Machine-learning estimates for real and hypothetical materials (not first-principles results):

ML-r2SCAN meta-GGA predicts that KY(SO4)2 [R-3] has a shear modulus of 17.2 GPa. ML-r2SCAN+rVV10 on a learned potential's paths predicts that diffusion of interstitial scandium in ScP (scandium phosphide) [F-43m, cubic] (ion charge: 3, path: the easiest) has a migration energy of 1.04 eV. ML-r2SCAN+rVV10 gives the Pb(111)/monolayer BiOCl junction a work of separation without relaxation of 0.29 J/m2. ML-r2SCAN+rVV10 gives Pd(001) on TiSi(001) (FeB structure) (remark: this method failed a lab check) a reversible work per unit area to separate the interface into two free surfaces of 4.51 J/m2. ML-r2SCAN meta-GGA predicts that Cr$_{10}$NiRu$_{48}$W$_{5}$ intermetallic [Pm, monoclinic] has a Drude plasma frequency of 3.52 eV. ML-r2SCAN+U predicts that AcRuO3 [Pnma] has a hole eff. mass of 2.49 m_0. ML-HSE06 with spin–orbit coupling predicts that the interface of GaAs$_{1-x}$Sb$_{x}$ (x = 0.6875) with In$_{x}$Ga$_{1-x}$P (x = 0.8125), coherently strained to (001)-oriented InP (remark: this method failed a lab check) has a VBM of GaAs$_{0.3125}$Sb$_{0.6875}$ relative to In$_{0.8125}$Ga$_{0.1875}$P of 0.94 eV. ML-r2SCAN meta-GGA predicts that Y3Ge5 on AlN(10-10) has a specific interface energy γ$_{i}$ of 1.41 J/m2. ML-r2SCAN meta-GGA predicts that the (210) surface of Nb3Ni [Pm-3n] has an E$_{surf}$ of 2.50 J/m2. ML-r2SCAN meta-GGA gives an amorphous SiO$_{2}$–HfO$_{2}$ dielectric stack incorporating a layer of Tb–B–O with cation fractions of 75% Tb and 25% B (remark: a learned potential made the glass; this method failed a lab check; the HfO2 is largely crystalline) a change in threshold voltage of -0.330 V. ML-r2SCAN with hybrid band edges predicts that an a-BaO/monolayer WS$_{2}$ stack (remark: a learned potential made the glass; this method failed a lab check) has a CBM of BaO relative to WS$_{2}$ of 2.38 eV. ML-r2SCAN meta-GGA gives a (1 0 0) slab of Ga$_{2}$TiO$_{5}$ (gallium titanium oxide) [Cmc2$_{1}$, orthorhombic] an E$_{surf}$ of 1.03 J/m2. ML-r2SCAN with HSE06 band edges gives Ti3Ga on Si(111), with segregated Sn (remark: this method failed a lab check) an n-SBH of 0.31 eV. ML-r2SCAN meta-GGA predicts that CaMn2C2 [Fddd] has a bulk modulus B$_{0}$ of 122 GPa. ML-HSEsol predicts that Cs2Mg3SnP4 [Cm] has an estimated energy gap of 0.88 eV. ML-r2SCAN+rVV10 predicts that Fe9Cu3Sn20Ir4 [Fddd] has an enthalpy of formation of 0.01 eV/atom. ML-r2SCAN meta-GGA predicts that the a-Al$_{2}$O$_{3}$/Pb$_{3}$Y interface (remark: a learned potential made the glass) has an ideal work of separation with unrelaxed surfaces of 0.89 J/m2. ML-HSE06 hybrid DFT gives Na₄BiCe₃S₈ [R-3m] an estimated energy gap of 2.85 eV. ML-r2SCAN meta-GGA gives a (1 0 0) slab of Sr$_{3}$Si$_{4}$Al$_{2}$ [C2/m, monoclinic] a workfunction of 2.59 eV. ML-DD-RSH-CAM gives $\mathrm{Sb_{Pb}}$ in CaPbO$_{2}$ (calcium lead oxide) [R-3m, rhombohedral] (remark: further charges may be stable) an E(0/+) - E$_{VBM}$ of 2.76 eV. ML-HSE06 hybrid DFT predicts that a (1 0 2) slab of SrCuSF [P4/nmm, tetragonal] (from the bulk band edges) has an ionisation energy of 4.20 eV. ML-r2SCAN meta-GGA predicts that KHgF$_{4}$ (potassium mercury fluoride) [C2/c, monoclinic] has an average electron effective mass of 15.0 m_0. ML-r2SCAN meta-GGA predicts that NaLi$_{2}$Mn$_{4}$N$_{3}$Se [P4mm, tetragonal] has an estimated energy gap of 0.06 eV. ML-r2SCAN+rVV10 with HSE06 band edges gives the Pt(111)/LiGaO$_{2}$(010) interface an n-SBH of 2.18 eV. ML-r2SCAN+rVV10 predicts that a (0 1 0) slab of CaCd$_{2}$O$_{3}$ (calcium cadmium oxide) [Cc, monoclinic] has an E$_{surf}$ of 1.07 J/m2. ML-r2SCAN+rVV10 gives La$_{2}$O$_{3}$–HfO$_{2}$ glass (75.4 mol% La$_{2}$O$_{3}$, 24.6 mol% HfO$_{2}$) (remark: a learned potential made the glass) an E-modulus of 84 GPa. ML-r2SCAN with HSE06 band edges gives Zr on Dy's site in Dy2W3O12 [Pbcn] (remark: further charges may be stable; 4f levels left out) an E(−/0) - E$_{VBM}$ of 5.88 eV. ML-r2SCAN+rVV10 gives the (100) surface of HfGeSe3 [Pnma] an ionisation energy of 5.30 eV. ML-r2SCAN meta-GGA gives non-crystalline Nb$_{78}$Si$_{13}$B$_{9}$ (at.%) (remark: a learned potential made the glass; the modulus is about 15% above a fully relaxed glass's) an E-modulus of 150 GPa. ML-r2SCAN meta-GGA gives Zr$_{3}$Sn$_{5}$O$_{16}$ (zirconium tin oxide) [Cmmm, orthorhombic] (temperature: 300) an isotropic average of the lattice thermal conductivity tensor at room temperature without isotopic disorder (phonon Boltzmann equation, r2SCAN meta-GGA) of 24.4 W/(m K). ML-HSE06 hybrid DFT predicts that pyrochlore cadmium pyroniobate (remark: without LO-TO splitting) has a highest phonon wavenumber at q = 0 (without LO–TO splitting) of 910 cm⁻¹. ML-r2SCAN+rVV10 predicts that SiO$_{2}$–SnO$_{2}$–ZnO glass (52 mol% SiO$_{2}$, 28 mol% SnO$_{2}$, 20 mol% ZnO) (remark: a learned potential made the glass) has an E-modulus of 78 GPa.